Task: estimate the ML-r2SCAN result for Na3VO4 in P-1.
Answer: low-frequency dielectric constant 6.6